Approximate values from a learned model for real and hypothetical materials.

At the ML-r2SCAN+rVV10 level, amorphous silicon aluminum zirconium oxynitride (Si$_{0.74}$Al$_{0.13}$Zr$_{0.13}$O$_{1.178}$N$_{0.505}$) (remark: a learned potential made the glass) shows an energy of formation of -2.42 eV atom⁻¹.

According to ML-r2SCAN+rVV10, amorphous Hf$_{0.92}$B$_{0.08}$O$_{x}$ (remark: a learned potential made the glass) has an energy of formation of -3.65 eV atom⁻¹.

According to ML-r2SCAN+rVV10, amorphous Zn49Ga37Ti14 oxide (remark: a learned potential made the glass) has an energy of formation of -2.03 eV atom⁻¹.

At the ML-r2SCAN+rVV10 level, amorphous Al$_{0.51}$Ge$_{0.46}$Si$_{0.03}$O$_{1.75}$ (remark: a learned potential made the glass) shows an energy of formation of -2.45 eV atom⁻¹.

According to ML-r2SCAN+rVV10, amorphous silicon aluminum zirconium oxynitride (Si$_{0.89}$Al$_{0.06}$Zr$_{0.05}$O$_{1.689}$N$_{0.188}$) (remark: a learned potential made the glass) has an energy of formation of -2.77 eV atom⁻¹.

At the ML-r2SCAN meta-GGA level, amorphous Fe$_{0.94}$P$_{0.06}$ (remark: a learned potential made the glass) shows an energy of formation of 0.05 eV atom⁻¹.

At the ML-r2SCAN+rVV10 level, amorphous Ta$_{0.52}$Nb$_{0.43}$Zr$_{0.05}$O$_{2.48}$ (remark: a learned potential made the glass) shows an energy of formation of -2.96 eV atom⁻¹.

According to ML-r2SCAN meta-GGA, amorphous Ni$_{0.63}$W$_{0.18}$Ir$_{0.11}$B$_{0.08}$ (remark: a learned potential made the glass) has an energy of formation of 0.06 eV atom⁻¹.

At the ML-r2SCAN+rVV10 level, amorphous Si$_{0.64}$Hf$_{0.36}$O$_{x}$ (remark: a learned potential made the glass) shows an energy of formation of -3.19 eV atom⁻¹.

According to ML-r2SCAN+rVV10, amorphous Nb$_{0.37}$Te$_{0.29}$Sb$_{0.23}$As$_{0.11}$ (remark: a learned potential made the glass) has an energy of formation of -0.22 eV atom⁻¹.

According to ML-r2SCAN meta-GGA, amorphous Fe48Si34B18 (remark: a learned potential made the glass) has an energy of formation of 0.00 eV atom⁻¹.

According to ML-r2SCAN meta-GGA, amorphous W$_{0.56}$Ge$_{0.37}$Ni$_{0.07}$ (remark: a learned potential made the glass) has an energy of formation of 0.33 eV atom⁻¹.

According to ML-r2SCAN+rVV10, amorphous TeSiO$_{x}$ (Te:Si = 90:10) (remark: a learned potential made the glass) has an energy of formation of -1.26 eV atom⁻¹.

At the ML-r2SCAN+rVV10 level, amorphous Si87Hf13 oxynitride with 90% N (remark: a learned potential made the glass) shows an energy of formation of -1.32 eV atom⁻¹.

At the ML-r2SCAN+rVV10 level, amorphous Zr$_{0.69}$C$_{0.28}$H$_{0.03}$ (2.591 g/cc) (remark: a learned potential made the glass) shows an energy of formation of -0.20 eV atom⁻¹.

According to ML-r2SCAN+rVV10, amorphous Ta76Si18Fe6 oxide (remark: a learned potential made the glass) has an energy of formation of -2.99 eV atom⁻¹.